These calculated values have been blurred a little, so none is exact.

Method: approximate DFT-r2SCAN; property: work of separation with slabs frozen at the interface geometry; structure: an In$_3$Mo gate electrode on amorphous SiO$_2$ (remark: a learned potential made the glass); value: about 0.1 J/m².
For crystalline TaTi on amorphous Al2O3 with 4.5 O/nm² between them (remark: a learned potential made the glass), we find the approximate DFT-r2SCAN work of separation with slabs frozen at the interface geometry to be 2.29 J/m².
Using approximate DFT-r2SCAN, we find that the work of separation with slabs frozen at the interface geometry for a largely disordered Cd$_3$Ca gate electrode on amorphous Al$_2$O$_3$, with 2 O/nm² at the interface (remark: a learned potential made the glass) is 3.00 J/m².
For the Sb(0001)/single-layer WSi$_2$N$_4$ contact, the approximate r2SCAN+rVV10 unrelaxed interfacial cleavage energy is 0.08 J/m².
For a system consisting of a crystalline Ti$_3$TaC$_4$ gate electrode on amorphous Al$_2$O$_3$, with 7 O/nm² at the interface (remark: a learned potential made the glass), the approximate DFT-r2SCAN work of separation with slabs frozen at the interface geometry is 1.93 J/m².
For a system consisting of a crystalline MoTa gate electrode on amorphous Al$_2$O$_3$, with 7 O/nm² at the interface (remark: a learned potential made the glass), the approximate DFT-r2SCAN work of separation with slabs frozen at the interface geometry is about 1.38 J/m².
Our approximate DFT-r2SCAN estimate of the work of separation with slabs frozen at the interface geometry for largely disordered Zn3Cd on amorphous HfO2 (remark: a learned potential made the glass) is 0.7 J/m².
For reference, the approximate r2SCAN+rVV10 unrelaxed interfacial cleavage energy for monolayer SnS2 on 1T-TaSe2 is about 0.2 J/m².
Density functional theory with approximate DFT-r2SCAN puts the work of separation with slabs frozen at the interface geometry for largely disordered MoSr on amorphous Al2O3 with 4.5 O/nm² between them (remark: a learned potential made the glass) at about 2.69 J/m².
If approximate DFT-r2SCAN is used for a Lu$_3$W gate electrode on amorphous SiO$_2$ (remark: a learned potential made the glass), the resulting work of separation with slabs frozen at the interface geometry is about 3.6 J/m².
We report the approximate r2SCAN+rVV10 unrelaxed interfacial cleavage energy for the As(01$\bar{1}$2)/single-layer phosphorene contact as 0.1 J/m².
Approximate DFT-r2SCAN | a crystalline Mo$_3$ScN$_4$ gate electrode on amorphous HfO$_2$, with 2 O/nm² at the interface (remark: a learned potential made the glass) | work of separation with slabs frozen at the interface geometry | 3.6 J/m²
